MgBe3HfN4 (P-1) / ML-r2SCAN (remark: without LO-TO splitting) / highest optical phonon frequency at Γ 869 cm-1